Machine-learning estimates, not calculations

cubic In2O3, Cu_In substitutional defect paired with the Mo-on-In substitution at nearest-neighbour distance; estimated HSE06; E_B (neutral): 3.6 eV
Si-I, Cu atom at an interstitial site next to a Fe interstitial; ML-estimated HSE06; pair binding energy at total charge +2: -0.13 eV
rhombohedral LaAlO3 in R-3c, P atom occupying an Al site paired with Ta at an Al site; ML-predicted HSE06; binding energy (positive if they attract) (P_Al(+2) + Ta_Al(+2) → P_Al–Ta_Al(+4)): -0.32 eV
α-quartz SiO2, Se on O's site next to Sr on Si's site; ML-predicted HSE06 (remark: shallow levels aren't counted); -1/-2 thermodynamic level below the CBM: 2.97 eV
InGaZnO4 in P2/m, substitutional Se on the O sublattice next to a Zr atom occupying a Zn site, an ordered alloy; ML-predicted HSE06; binding energy of the neutral pair: -0.09 eV
hexagonal GaN, Ga on N's site next to Hf on Ga's site; estimated HSE06; binding energy (positive if they attract) (Ga_N(0) + Hf_Ga(+1) → Ga_N–Hf_Ga(+1)): 0.25 eV
bixbyite Sc2O3, Mg_Sc substitutional defect next to a vacancy on the O sublattice; ML-HSE06; binding energy with the Fermi level at the conduction band's bottom: -0.24 eV
bulk hexagonal BN, Al on B's site next to Ba on B's site; estimated HSE06 (remark: shallow levels aren't counted); CBM-referenced depth of ε(0/-1): 2.92 eV
cubic GaAs, C on the As sublattice adjacent to La on the Ga sublattice; ML-HSE06; energy gain upon C_As(-1) + La_Ga(0) → C_As–La_Ga(-1): 0.39 eV
fluorite CeO2, nearest-neighbour pair of the Ti_Ce substitutional defect and Si substituting for Ce; estimated HSE06; energy released by the reaction Si_Ce(+1) + Ti_Ce(+1) → Si_Ce–Ti_Ce(+2): 0.53 eV
baddeleyite (ZrO2), interstitial Zr atom in the first coordination shell of the Ti_Zr substitutional defect; ML-predicted HSE06 (remark: shallow levels aren't counted); transition level above valence band (+2/+1): 3.67 eV
B1 MgO, S substituting for O paired with a single Sc atom replacing Mg at nearest-neighbour distance; ML-HSE06 (remark: shallow levels aren't counted); transition level for 0/-1 relative to the VBM: 6.31 eV
HfZrO4 in Pc, Mn_Hf-V_O complex, an ordered alloy; ML-HSE06; binding energy of the -3 complex: 0.76 eV
TiSi2 in Fddd, As on Ti moving with a neighbouring V_Ti, C54; ML-estimated r2SCAN; migration energy: 3.8 eV
alpha-Al2O3, complex of interstitial Li and a Li interstitial; surrogate HSE06 (remark: shallow levels aren't counted); depth of the +2/0 level below the CBM: 1.38 eV
rutile GeO2, substitutional Ba on the Ge site next to the V_O defect; surrogate HSE06; binding energy for E_F pinned at mid-gap: 3.36 eV
β-Si3N4 in P63/m, complex of substitutional barium on the silicon sublattice and zinc on the silicon site; ML-HSE06 (remark: shallow levels aren't counted); location of ε(+1/0) above the valence band edge: 0.75 eV
diamond, single Br atom replacing C adjacent to a single C interstitial; ML-HSE06; binding energy for all-neutral constituents: 5.37 eV
CaF2 in Fm-3m, interstitial K diffusion, fluorite-type, charge +1; ML-predicted HSE06; energy barrier for diffusion (excluding formation): 1.98 eV
hafnon, HfSiO4, Si at a site normally held by Hf adjacent to one Be atom in place of a host Si atom; ML-predicted HSE06; complex binding energy for total charge +1: 1.48 eV
Pt, vacancy-mediated Cl_Pt (V_Pt partner), fcc; ML-predicted r2SCAN; migration energy: 0.86 eV
2H-WS2, single O atom replacing S in the first coordination shell of the Ni_i defect; ML-predicted HSE06; complex binding energy with E_F at mid-gap: 0.16 eV
wurtzite ZnO in P63mc, nearest-neighbor pair of an O_Zn substitution and lithium on the zinc site; ML-predicted HSE06; binding energy (positive if they attract) (between neutral defects): 2.13 eV
WC-type TaN, vacancy-mediated Co_N (V_N partner); ML-predicted r2SCAN; kinetic barrier to long-range diffusion: 4.85 eV